Q: What does ML-r2SCAN give for the O-terminated diamond(111)/Ag<sub>3</sub>In interface?
A: The interface energy is -1.5 J/m².

Q: What does ML-r2SCAN give for the β-Ga<sub>2</sub>O<sub>3</sub>(001)/MgAg interface?
A: The interface energy is -2.4 J/m².

Q: What does ML-r2SCAN give for the Si(111)/VIr<sub>3</sub> interface, with interfacial Pd?
A: The interface energy is -0.2 J/m².

Q: What does ML-r2SCAN give for VSb2 on SiGe(110)?
A: The interface energy is 0.9 J/m².

Q: What does ML-r2SCAN give for YGa2 on CdZnTe2(001)?
A: The interface energy is 0.0 J/m².

Task: estimate the ML-r2SCAN result for the CdTe(110)/TaIr interface.
Answer: interface energy 1.3 J/m²

Task: estimate the ML-r2SCAN result for the c-BN(110)/ScIr interface.
Answer: interface energy 2.9 J/m²

Q: What does ML-r2SCAN give for Ru2B3 on InGaAs2(001)?
A: The interface energy is 1.4 J/m².

Q: What does ML-r2SCAN give for the GaN(10-10)/ScIn<sub>3</sub> interface?
A: The interface energy is 0.3 J/m².

Q: What does ML-r2SCAN give for VB on Ga2AsSb(001)?
A: The interface energy is 2.1 J/m².

Q: What does ML-r2SCAN give for VB2 on AlGaN2(000-1)?
A: The interface energy is 1.5 J/m².

Q: What does ML-r2SCAN give for Co2B on Ge(111)?
A: The interface energy is 1.4 J/m².

Task: estimate the ML-r2SCAN result for the Ge(001)/Ni<sub>2</sub>In interface.
Answer: interface energy 0.1 J/m²

Task: estimate the ML-r2SCAN result for the CdSe(000-1)/Zr<sub>3</sub>Si<sub>2</sub> interface.
Answer: interface energy -0.4 J/m²

Task: estimate the ML-r2SCAN result for the AlGaSb<sub>2</sub>(001)/TaC interface.
Answer: interface energy 1.5 J/m²

Q: What does ML-r2SCAN give for WGe2 on CdS(0001)?
A: The interface energy is 1.2 J/m².

Q: What does ML-r2SCAN give for CaSi on Ga2AsP(001)?
A: The interface energy is -0.4 J/m².

Task: estimate the ML-r2SCAN result for the Si(111)/TiIr<sub>3</sub> interface, with interfacial Te.
Answer: interface energy 0.1 J/m²

Task: estimate the ML-r2SCAN result for the ZnO(10-10)/CoAl interface.
Answer: interface energy -0.6 J/m²

Q: What does ML-r2SCAN give for the Si(111)/MgY interface, with interfacial La?
A: The interface energy is -0.8 J/m².

Q: What does ML-r2SCAN give for FeB4 on AlGaN2(10-10)?
A: The interface energy is 2.2 J/m².

Task: estimate the ML-r2SCAN result for the GaN(000-1)/RhBi<sub>2</sub> interface.
Answer: interface energy 1.7 J/m²

Q: What does ML-r2SCAN give for ScPt on AlSb(001)?
A: The interface energy is 0.4 J/m².

Task: estimate the ML-r2SCAN result for the diamond(110)/ScCu interface.
Answer: interface energy 2.7 J/m²